Machine-learning estimates for materials that may not exist:

Au4CoNd2Sn [P-3m1] was studied in ML-DFT (r2SCAN), where its interband ε2 (1.5 eV) equals 21.3.

PrAu2Ge2 [I4/mmm] was studied in ML-DFT (r2SCAN), where its interband ε2 (1.5 eV) equals 22.2.

Within ML-DFT (r2SCAN), Ag2Ir4Pt4ScY [P-3m1] is found to have an interband ε2 (1.5 eV) of 31.7.

Within ML-r2SCAN+U, CrRhS4 [I41md] is found to have an interband ε2 (1.5 eV) of 9.2.

Within ML-DFT (r2SCAN), Al2CuPd7 [I4/mmm] is found to have an interband ε2 (1.5 eV) of 23.6.

Within ML-DFT (r2SCAN), Al3Co2Pt3Y3 [C2/m] is found to have an interband ε2 (1.5 eV) of 24.7.

Cd6Si3Sr2 [P-62m] was studied in ML-DFT (r2SCAN), where its interband ε2 (1.5 eV) equals 16.6.

Au2Co3Si [P63/mmc] was studied in ML-DFT (r2SCAN), where its interband ε2 (1.5 eV) equals 28.2.